# ML estimates for possibly hypothetical materials

Calculations on orthorhombic NiSi(011) covered by cubic HfMo₂(111) with ML-r2SCAN+rVV10 (remark: this method failed a lab check) yield a work of separation of 4.66 J/m².

Calculations on tetragonal HfO₂(100) covered by trigonal MgBe₂N₂(0001), fit 4 with ML-r2SCAN+rVV10 (remark: this method failed a lab check) yield a work of separation of 1.40 J/m².

Calculations on orthorhombic Zn₂SnO₄(001) [spinel (100)] covered by orthorhombic V₂B₃(010) with ML-r2SCAN+rVV10 (remark: this method failed a lab check) yield a work of separation of 3.13 J/m².

Calculations on cubic Cu₃TaS₄(110) covered by tetragonal MgF₂(100) with ML-r2SCAN+rVV10 (remark: this method failed a lab check) yield a work of separation of 0.41 J/m².

With ML-r2SCAN+rVV10, we obtain for cubic CsH(100) covered by orthorhombic ZrO₂(100), fit 3 (remark: this method failed a lab check) a work of separation of 0.70 J/m².

Calculations on SiO₂(101) (P4₁2₁2) covered by cubic HoHg(111) with ML-r2SCAN+rVV10 (remark: this method failed a lab check) yield a work of separation of 2.95 J/m².

Calculations on tetragonal Ga₂AsP(001) [zincblende (100)] covered by hexagonal LaCu₂(10-11) with ML-r2SCAN+rVV10 (remark: this method failed a lab check) yield a work of separation of 2.12 J/m².

Calculations on tetragonal Ba₃SiO₅(001) covered by cubic RuAl(100) with ML-r2SCAN+rVV10 (remark: this method failed a lab check) yield a work of separation of 1.50 J/m².

Calculations on R-3m CdCl2(0001) on R-3c RhF3(0001) with ML-r2SCAN+rVV10 (remark: this method failed a lab check) yield a work of separation of 0.56 J/m².

With ML-r2SCAN+rVV10, we obtain for cubic BAs(110) covered by rhombohedral NaInS₂(10-14) (remark: this method failed a lab check) a work of separation of 0.50 J/m².

With ML-r2SCAN+rVV10, we obtain for hexagonal Ru(10-11) covered by cubic LiF(100), fit 3 (remark: this method failed a lab check) a work of separation of 0.66 J/m².

With ML-r2SCAN+rVV10, we obtain for hexagonal BN(0001) covered by TiSi₂(010) (Cmcm) (remark: this method failed a lab check) a work of separation of 0.53 J/m².